Formula & Symmetry & Method & Result \\
\hline
Fe7C2 & Pmc21 & ML-r2SCAN & cohesive energy 5.19 eV/atom \\
Ba3Ga2O6 & I4/mmm & ML-r²SCAN with spin–orbit coupling & valence spin splitting coefficient α 0.0000 eV Å \\
VTcSe2 & P21/c & ML-r²SCAN+U & largest atomic moment 1.63 μB \\
Cs3(CO3)Cl & Pnma & ML-r²SCAN with spin–orbit coupling & valence spin splitting 0.00 meV \\